Surrogate-model predictions

hexagonal NbN(10-10) on top of cubic PbS(110) / estimated r²SCAN+rVV10 (remark: this method failed a lab check: work of separation) / work of separation (WoS): 0.71 J/m²
Fd-3m MgSc2S4(110) on F-43m TmNiSb(110) / estimated r²SCAN+rVV10 / work of separation (WoS): 1.33 J/m²
rhombohedral HgIn(10-14) on top of cubic Pd(100) / estimated r²SCAN+rVV10 / work of separation (WoS): 3.13 J/m²
tetragonal NbTe4(100) on top of tetragonal Ti5Se4(110) / estimated r²SCAN+rVV10 / work of separation (WoS): 0.81 J/m²
tetragonal AgAlTe2(110) on top of tetragonal CuInTe2(110) / estimated r²SCAN+rVV10 / work of separation (WoS): 0.88 J/m²
TiSi2(021) (Cmcm) on top of cubic Cu3TaS4(110) / estimated r²SCAN+rVV10 (remark: this method failed a lab check: work of separation) / work of separation (WoS): 1.23 J/m²
cubic TiNiSn(110) on top of cubic LiF(100) / estimated r²SCAN+rVV10 / work of separation (WoS): 0.52 J/m²
Fe(110)/Al2O3(100) (β-gallia structure) interface / estimated r²SCAN+rVV10 (remark: this method failed a lab check: a work of adhesion's change between two substrates) / interfacial cleavage energy: 1.01 J/m²
trigonal Ti3O(10-10) on top of tetragonal Sn(101) / estimated r²SCAN+rVV10 / work of separation (WoS): 2.75 J/m²
Pnma BaH2(001) on Fm-3m LaP(100) / estimated r²SCAN+rVV10 / work of separation (WoS): 0.75 J/m²
orthorhombic CoB(110) on top of rhombohedral RbLuS2(10-14) / estimated r²SCAN+rVV10 (remark: this method failed a lab check: work of separation) / work of separation (WoS): 1.33 J/m²
hexagonal PtSn(10-10) on top of monoclinic HgCdO2(100) / estimated r²SCAN+rVV10 (remark: this method failed a lab check: work of separation) / work of separation (WoS): 0.94 J/m²
tetragonal NbTe4(100) on top of cubic TaN(100) / estimated r²SCAN+rVV10 / work of separation (WoS): 0.98 J/m²
P4/mmm CoPt(001) on F-43m GaN(110) / estimated r²SCAN+rVV10 (remark: this method failed a lab check: work of separation) / work of separation (WoS): 2.63 J/m²
orthorhombic TaNi3(010) on top of rhombohedral RbErS2(10-14) / estimated r²SCAN+rVV10 (remark: this method failed a lab check: work of separation) / work of separation (WoS): 1.86 J/m²
cubic Cr(111) on top of monoclinic MoO2(100) / estimated r²SCAN+rVV10 / work of separation (WoS): 3.08 J/m²
P4/mmm FePt(001) on R-3c AlF3(11-20) / estimated r²SCAN+rVV10 (remark: this method failed a lab check: work of separation) / work of separation (WoS): 0.71 J/m²
tetragonal NbBO4(110) on top of tetragonal AcOBr(001) / estimated r²SCAN+rVV10 / work of separation (WoS): 0.63 J/m²
orthorhombic PtSi(101) on top of cubic AlAs(110) / estimated r²SCAN+rVV10 (remark: this method failed a lab check: work of separation) / work of separation (WoS): 1.53 J/m²
P63/mcm Hf5Si3(10-10) on Pm-3m TlCl(110) / estimated r²SCAN+rVV10 (remark: this method failed a lab check: work of separation) / work of separation (WoS): 1.65 J/m²
La(001) on Al-ended LiAlO2(101) (γ-LiAlO2 structure) / estimated r²SCAN+rVV10 (remark: this method failed a lab check: a work of adhesion's change between two substrates) / interfacial cleavage energy: 2.01 J/m²
P63/mmc Pt2B(0001) on P4/mmm Sr2Nb5O9(001) / estimated r²SCAN+rVV10 / work of separation (WoS): 1.98 J/m²
cubic ScAl3(100) on top of cubic Ni3Si(111) / estimated r²SCAN+rVV10 / work of separation (WoS): 3.73 J/m²
hexagonal Ti3SiC2(0001) on top of cubic Rh(111) / estimated r²SCAN+rVV10 / work of separation (WoS): 5.98 J/m²
Fd-3m Si(100) on P-3m1 BaMg2P2(0001) / estimated r²SCAN+rVV10 / work of separation (WoS): 1.33 J/m²
orthorhombic Gd3NbO7(100) on top of orthorhombic Ca2Si(011) / estimated r²SCAN+rVV10 / work of separation (WoS): 1.95 J/m²
Al(111)/TiO2(101) (anatase structure) interface / estimated r²SCAN+rVV10 (remark: this method failed a lab check: a work of adhesion's change between two substrates) / interfacial cleavage energy: 1.01 J/m²
Pnma ZrGe(010) on P4mm PbTiO3(100) / estimated r²SCAN+rVV10 (remark: this method failed a lab check: work of separation) / work of separation (WoS): 1.7 J/m²
orthorhombic NiSi(001) on top of orthorhombic ScAlN2(110) [wurtzite (10-10)] / estimated r²SCAN+rVV10 (remark: this method failed a lab check: work of separation) / work of separation (WoS): 3.15 J/m²
cubic HoMg(110) on top of trigonal Ta2N(11-2-1) / estimated r²SCAN+rVV10 / work of separation (WoS): 3.02 J/m²
orthorhombic BaCO3(001) on top of orthorhombic Si2N2O(100) / estimated r²SCAN+rVV10 / work of separation (WoS): 0.64 J/m²
In(101) on KBr(110) (rock salt structure) / estimated r²SCAN+rVV10 (remark: this method failed a lab check: a work of adhesion's change between two substrates) / interfacial cleavage energy: 0.28 J/m²